A single chromium impurity atom in Al in I4̄3m, cubic was studied in ML-r²SCAN, where its enthalpy of dissolution of the solute from its elemental form equals -0.3 eV. A single nickel impurity atom in bcc Cr was studied in ML-r²SCAN, where its enthalpy of dissolution of the solute from its elemental form equals 0.5 eV. A single silicon impurity atom in Fe in Fm3̄m, cubic was studied in ML-r²SCAN, where its enthalpy of dissolution of the solute from its elemental form equals -1.0 eV. Within ML-r²SCAN, a single rhodium impurity atom in body-centered tetragonal In is found to have an enthalpy of dissolution of the solute from its elemental form of -0.1 eV.